Within ML-r²SCAN, ordered Ba0.75Sr0.25F2 (I213) is found to have a hole mass of 10.3 m_e.